Throughout this document, values are a machine-learned model's estimates of what the named functional would produce, not calculations or measurements. Some random noise has been added.

Our ML-predicted HSE06 estimate of the binding energy for the nearest-neighbour pair of the In_Si substitutional defect and interstitial Fe in SiGe, ordered as zinc blende (the real alloy is random) (remark: all defects neutral) is 0.9 eV.
With exchange and correlation described by ML-predicted HSE06, the defect binding energy (pair and separate parts all uncharged, positive means bound) for Li at an interstitial site immediately neighbouring Nb at a site normally held by Si in SiGe, ordered as zinc blende (the real alloy is random) is 1.0 eV.
Note that the ML-predicted HSE06 complex binding energy (sum of the two neutral formation energies minus that of the neutral pair) for Se substituting for Si paired with one Cd atom in place of a host Si atom at nearest-neighbour distance in SiGe (F-43m) is about 1.6 eV.
With exchange and correlation described by ML-predicted HSE06, the total neutral-cluster binding energy for a monovacancy with one Zn and two Sb substituted in its first shell in silicon is about 4.7 eV.
Method: ML-predicted HSE06; property: neutral complex binding energy; structure: the Al interstitial with substitutional F as its nearest neighbour in Si (Fd-3m); value: 3.8 eV.
For a complex of Fe occupying one Si site and one N atom in an interstitial position at nearest-neighbour separation in silicon, the ML-predicted HSE06 binding energy (drop in energy from two distant neutral defects to one neutral pair) is 1.4 eV.
Within the ML-predicted HSE06 approximation, the pairwise binding energy for a single Cu atom replacing Ge adjacent to one C atom in an interstitial position in SiGe (remark: all defects neutral) takes the value 1.98 eV.
Modelling interstitial Na attached to a vacancy decorated with two Al on adjacent substitutional sites in silicon (remark: all defects neutral) with ML-predicted HSE06, one finds that the stepwise interstitial binding energy is 1.8 eV.
The ML-predicted HSE06 cluster binding energy (isolated neutral vacancy and dopants minus the neutral cluster) for the Si3ZnV cluster in germanium is 1.4 eV.
The ML-predicted HSE06 value of the binding energy (neutral pair relative to its separate neutral parts, positive if bound) for an extra Ta atom between lattice sites as a nearest neighbour of one Br atom in place of a host Ge atom in Ge is 2.4 eV.
The ML-predicted HSE06 data give the pair binding energy for Pd at a site normally held by Ge with Se on a host lattice site as its nearest neighbour in germanium (remark: all defects neutral) as 2.4 eV.
Within the ML-predicted HSE06 approximation, the pairing energy (isolated neutral defects minus neutral pair, positive if bound) for Ge with Zr at an interstitial site sitting right next to an interstitial Au atom takes the value 1.3 eV.
System: the first-neighbour pair formed by Ge substituting for Si and Be substituting for Si in Si (Fd-3m); functional: ML-predicted HSE06; pair binding energy (neutral charge states, negative if unbound): 0.19 eV.
For the nearest-neighbour configuration of Na substituting for Si and an extra Au atom between lattice sites in silicon, the pair dissociation energy (energy needed to split the neutral pair into isolated neutral defects) expected from ML-predicted HSE06 is about 3.7 eV.
The interstitial detachment energy (cost of moving the added interstitial far from the cluster, all species neutral) obtained with ML-predicted HSE06 for interstitial Ru bound to the TeV cluster in Ge is 3.3 eV.
